Right, the ML-estimated volume per atom V₀ of TbGeRu is 19.29 Å³.
Right, the ML-estimated elastic constant C12 of SrSb (P6₃/mmc, No. 194) is 26.7 GPa.
Right, the ML-estimated bandgap of K0.8Rb0.2TbSe4 is 1.65 eV.
Right, the ML-estimated bandgap of Rb2NaEuBr6 is 2.70 eV.
Right, the ML-estimated bulk modulus B of K3NiF5 is 41.1 GPa.
Right, the ML-estimated bulk modulus B of Sr₂EuCu₄O₈ is 107 GPa.
Right, the ML-estimated formation enthalpy of Hg₄S (P-42₁c, No. 114) is -0.10 eV/atom.
Right, the ML-estimated a lattice parameter of Ba₂Cd₀.₀₆Mn₁.₉₄Sb₂O (P6₃/mmc, No. 194) is 4.719 Å.
Right, the ML-estimated bandgap of Dy₃In₀.₈₆Al₀.₁₄S₆ is 2.21 eV.
Right, the ML-estimated bandgap of AgGaMg₂S₄ is 3.12 eV.
Right, the ML-estimated bulk modulus B of Cr₉Ca₄Se₁₇ is 77 GPa.
Right, the ML-estimated Debye temperature Θ_D of NiGaTb is 290 K.